Estimates, from a fitted model

Columns: ML-estimated band gap [eV]; ML-estimated Young's modulus [GPa]; ML-estimated total thermal conductivity [W/(m K)]; ML-estimated ε_0; ML-estimated Debye characteristic temperature [K]
Cu₀.₁Ni₀.₉Ga₂S₄ | 1.52, 64, 4.94, 9.7, 282
LuScAl₂O₆ | 6.42, 294, 5.01, 15.6, 638
WK₃O₄F | 5.05, 38.5, 1.10, 7.3, 247
Ti₄Sm₄CaO₁₅ | 3.68, 242, 1.73, 60, 533
ScV₀.₃P₀.₇O₄ | 3.71, 164, 5.2, 12.3, 594
ScInTe₂.₈₅S₀.₁₅ (Cmc2₁, No. 36) | 0.78, 39.0, 0.88, 18.1, 174
TiPr₃O₇ | 3.36, 181, 1.51, 30.7, 427
GePb₂Se₄ | 1.14, 36.2, 0.475, 40.3, 155
SnSr₂S₂Se₂ | 2.19, 48.1, 1.01, 11.1, 217
Ga₀.₅₈In₀.₄₂As₀.₇₆Sb₀.₂₄ | 0.59, 83, 5.3, 15.2, 270
Mg₀.₇Ca₀.₃Se | 3.97, 90, 2.98, 13.5, 335
CoZnAlSe₄ (I-4, No. 82) | 2.07, 64, 2.74, 9.7, 262
Sn₃AgIn₃S₈ (P4/nbm, No. 125) | 1.45, 46.7, 0.72, 31.3, 211
Zn₀.₉₆Al₀.₀₄Se | 2.71, 74, 9.1, 9.0, 275
MnO₀.₄S₀.₆ | 2.67, 87, 3.09, 16.0, 333
Fe0.6Ga1.4PbS4 | 1.79, 51, 1.09, 16.4, 234
AlNa₄SbO₆ | 4.33, 134, 2.84, 9.6, 538
AgTlS₂ | 1.31, 37.3, 1.06, 13.7, 169
BiOCl₀.₉₅₁I₀.₀₄₉ | 3.02, 68, 1.03, 45.9, 197
Ti₀.₁Te₀.₉O₂ | 3.37, 68, 1.51, 29.5, 284
Gd0.25La0.75H3 | 2.05, 105, 3.11, 21.1, 391
Na₃.₈₅K₀.₁₅PbO₄ | 2.36, 57, 2.09, 8.6, 309
CuBiSe₀.₀₆S₀.₉₄Cl₂ | 1.28, 47.1, 0.77, 26.6, 205
K₂Si₃CuSe₆ | 2.29, 29.1, 0.86, 8.4, 187
Ga₃Tl₉Zr₂S₂₂ | 1.87, 36.3, 0.60, 23.1, 186
Ag2TeI6 | 1.62, 19.3, 0.382, 9.9, 113
TeCu2GeO2 | 0.98, 63, 1.65, 12.3, 249
BiCuOS0.1Se0.9 | 0.82, 81, 0.84, 103, 247
Na₃CsS₂ | 3.24, 35.1, 1.66, 8.4, 259
ErFe₂O₅ | 1.47, 183, 4.38, 19.8, 483
AlTe | 2.08, 37.1, 7.9, 10.0, 199
V0.1Ta0.9O2 | 0.45, 228, 2.97, 25.0, 445